Ga3LiSb2Te2 [P1, #1]; ML-r2SCAN+rVV10; predicted band gap 1.0 eV
NaCs2BAs2 [P1, #1]; ML-r2SCAN meta-GGA; predicted band gap 1.9 eV
CrMnSc2Si3 [Immm, #71]; ML-r2SCAN meta-GGA; predicted band gap 0.0 eV
Sr2OBrCl [C2/m, #12]; ML-r2SCAN meta-GGA; predicted band gap 3.9 eV
Al2Hf5N3 [R-3m]; ML-r2SCAN+rVV10; predicted band gap 0.0 eV
CH14CoN11O7 [I4_1md, #109]; ML-r2SCAN+rVV10; predicted band gap 2.2 eV
PdRh4La2As3 [P-42_1c, #114]; ML-r2SCAN meta-GGA; predicted band gap 0.0 eV
PrNaS2 [P4/mmm, #123]; ML-r2SCAN+rVV10 (remark: 4f levels left out); predicted band gap 1.9 eV
Sn2OBr2 [C2/m, #12]; ML-r2SCAN+D4; predicted band gap 1.9 eV
K6Ge10O23 [Amm2, #38]; ML-TASK; predicted band gap 5.1 eV
MgScTi2BPd3 [P-3m1, #164]; ML-r2SCAN meta-GGA; predicted band gap 0.0 eV
Ir2RhNi2 [C2/m, #12]; ML-r2SCAN+rVV10; predicted band gap 0.0 eV
Ca2MnB2O6 [Cm, #8]; ML-r2SCAN+U; predicted band gap 3.7 eV
KH2PO2 [Pnma, #62]; ML-r2SCAN meta-GGA; predicted band gap 6.0 eV
TlNb6Cl3S5 [P-6]; ML-r2SCAN+rVV10; predicted band gap 0.0 eV
NiCu3S2 [P-4m2, #115]; ML-r2SCAN meta-GGA; predicted band gap 0.0 eV
Sn4Cu3SrO12 [Im-3, #204]; ML-r2SCAN meta-GGA; predicted band gap 1.5 eV
Cu5IrY4 [P4/mmm, #123]; ML-r2SCAN meta-GGA; predicted band gap 0.0 eV
SnPtZn [Pnma, #62]; ML-r2SCAN meta-GGA; predicted band gap 0.0 eV
ScBO3 [R-3c, #167]; ML-r2SCANh; predicted band gap 5.9 eV
Sn2PtTa5 [P-4m2, #115]; ML-r2SCAN meta-GGA; predicted band gap 0.0 eV
Cu7Pt12Pd12Ir [Pm-3m, #221]; ML-r2SCAN meta-GGA; predicted band gap 0.0 eV
Fe2CoNi2Te [P63/m]; ML-r2SCAN meta-GGA; predicted band gap 0.0 eV
InNi2NaO4 [I-42m, #121]; ML-r2SCAN meta-GGA; predicted band gap 0.7 eV
ordered BeGeSb0.5P1.5 [Pmma, #51]; ML-r2SCAN meta-GGA; predicted band gap 0.1 eV
Fr2KI3 [P-62c]; ML-r2SCAN+rVV10; predicted band gap 4.0 eV
YNi3Sb2 [C2/m]; ML-r2SCAN meta-GGA; predicted band gap 0.0 eV
CaGd3In4N8 [P4/mbm]; ML-r2SCAN meta-GGA; predicted band gap 0.0 eV
Ti2Zn3 [P4/m]; ML-r2SCAN meta-GGA; predicted band gap 0.0 eV
ordered Al0.2Ga0.8Ni [P4/mmm, #123]; ML-r2SCAN meta-GGA; predicted band gap 0.0 eV
MgCaRb2Sb2 [P-4m2, #115]; ML-r2SCAN+rVV10; predicted band gap 1.7 eV
U2YLa3Sr6N12 [C2/m, #12]; ML-r2SCAN meta-GGA; predicted band gap 1.2 eV